{"compound": "Mg3In2Fe4Se12", "space_group": "P4/nbm", "method": "ML-HSE", "estimated bandgap [eV]": 1.8}
{"compound": "amorphous B36Ti35Mo29 oxide", "method": "ML-r2SCAN with HSE06's shift", "remark": "a learned potential made the glass; this method failed a lab check", "estimated Tauc band gap [eV]": 4.1}
{"compound": "In0.75Ga0.25As/In0.625Al0.25Ga0.125As heterostructure, strained to GaAs (001)", "method": "ML-HSE06 with spin–orbit coupling", "remark": "this method failed a lab check", "conduction-band offset (second layer minus the first layer) [eV]": 0.3}
{"compound": "a-W23Zn17Se60 (at.%)", "method": "ML-r²SCAN", "remark": "a learned potential made the glass", "static dielectric constant ε_0": 13}
{"compound": "Zr2ReAl (2 2 1) surface", "space_group": "Fm-3m", "method": "ML-GGA-PBEsol", "surface energy σ [J m-2]": 2.1}
{"compound": "a-B2O3–ZnO (51.5 mol% B2O3, 48.5 mol% ZnO)", "method": "ML-r2SCAN+rVV10", "remark": "a learned potential made the glass", "density ρ [g cm⁻³]": 3.1}
{"compound": "a-Ga4Sb21S75 (at.%)", "method": "ML-r2SCAN+rVV10", "remark": "a learned potential made the glass", "energy of formation from the elements [eV/atom]": -0.1}
{"compound": "Os (10-10)/Bi2Se3 monolayer contact", "method": "ML-r2SCAN+rVV10", "unrelaxed W_sep [J m-2]": 4.2}
{"compound": "RuY in contact with a-SiO2", "method": "ML-r²SCAN", "remark": "a learned potential made the glass", "rigid work of separation [J m-2]": 2.1}
{"compound": "FePd6AlB", "space_group": "P4", "method": "ML-r²SCAN", "bare plasma frequency ω_pl [eV]": 3.2}
{"compound": "Sr0.5Pb0.5Ti0.25Ge0.75O3/LaSc0.75In0.25O3 heterostructure, strained to Ba0.5Pb0.5ZrO3 (001)", "method": "an ML model of a dielectric-dependent hybrid with spin–orbit coupling", "remark": "this method failed a lab check", "conduction-band offset (second layer minus the first layer) [eV]": 2.8}
{"compound": "a-Al2O3–Y2O3–SiO2 (31.7 mol% Al2O3, 27 mol% Y2O3, 41.3 mol% SiO2)", "method": "ML-r²SCAN", "remark": "a learned potential made the glass", "form. energy [eV/atom]": -3.3}
{"compound": "Li4ZrSe4", "space_group": "I-42m", "method": "ML-HSEsol", "formation enthalpy [eV/atom]": -1.4}
{"compound": "BaSnF6", "space_group": "R-3", "method": "ML-r2SCAN and HSE06", "ε(0)": 8}
{"compound": "Zn2SnSe4", "space_group": "I-4", "system": "Se on Zn's site", "method": "ML-HSE", "remark": "further charges may be stable", "charge-state transition level (−/0) referenced to the VBM [eV]": 1.5}
{"compound": "La0.5Bi0.5Ga0.75Sc0.25O3/CaSnO3 heterostructure, strained to BiAl0.25Sc0.75O3 (001)", "method": "an ML model of a dielectric-dependent hybrid with spin–orbit coupling", "remark": "this method failed a lab check", "valence-band offset (first layer minus the second layer) [eV]": 1.5}
{"compound": "P2/c InNbO4(110) on Pnma SrRuO3(100)", "method": "ML-r2SCAN+rVV10", "remark": "this method failed a lab check", "interfacial work of separation [J m-2]": 1.9}
{"compound": "GaSb/Al0.875Ga0.125As0.3125Sb0.6875 heterostructure, strained to GaSb (110)", "method": "ML-HSE06 with spin–orbit coupling", "remark": "this method failed a lab check", "conduction-band offset (second layer minus the first layer) [eV]": 0.3}
{"compound": "CaV2F12", "space_group": "P2_1", "method": "ML-r2SCAN+U+rVV10", "bulk modulus K [GPa]": 18}
{"compound": "Ta2B (001) (I4/mcm) covered by GaP (110) (F-43m)", "method": "ML-r2SCAN+rVV10", "remark": "this method failed a lab check", "interfacial work of separation [J m-2]": 3.2}
{"compound": "amorphous Si66Al31Ti3 oxynitride with 9% N", "method": "an ML model of a learned potential", "density ρ [g cm⁻³]": 2.4}
{"compound": "NbIr (101) (P4/mmm)/InGaP2 (100) (P-4m2) [zincblende (110)] Schottky contact", "method": "ML-r2SCAN+rVV10 with HSE06 band edges", "remark": "this method failed a lab check", "Schottky barrier height for electrons [eV]": 0.7}
{"compound": "Ca3Cr5In2Ag3F30", "space_group": "Imma", "method": "ML-r2SCAN+U", "estimated bandgap [eV]": 2.3}
{"compound": "AcSi2", "space_group": "I4_1/amd", "method": "ML-r2SCAN+rVV10", "estimated bandgap [eV]": 0.0}
{"compound": "Dy3Sc2Ga3O12", "space_group": "I4_1/acd", "method": "ML-r²SCAN", "effective mass of a hole (m*_h) [m_0]": 4}
{"compound": "CaRhSn", "space_group": "Pnma", "system": "Rh and Sn on each other's sites, charge: 0", "method": "ML-r²SCAN", "swap energy ΔE_swap for two nearby atoms [eV]": 1.9}
{"compound": "CuB2S4 (2 1 1) surface", "space_group": "Fd-3m", "method": "ML-r²SCAN", "surface energy σ [J m-2]": 0.3}
{"compound": "Sc2HfB4S (0001) surface", "space_group": "P-6m2", "method": "ML-r²SCAN", "surface energy σ [J m-2]": 1.7}
{"compound": "La9Lu3TeO21", "space_group": "C2", "method": "ML-r²SCAN", "ε(0)": 16}
{"compound": "Sc3Ti9P4N4", "space_group": "Pbam", "method": "ML-GGA-PBEsol", "estimated bandgap [eV]": 0.0}
{"compound": "Ba2LaRh", "space_group": "P4/nmm", "method": "ML-r2SCAN+rVV10", "estimated bandgap [eV]": 0.0}
{"compound": "Fe(110) on CaCO3(10−14) (calcite structure)", "method": "ML-r2SCAN+rVV10 with HSE06 band edges", "Schottky barrier height for electrons [eV]": 3.3}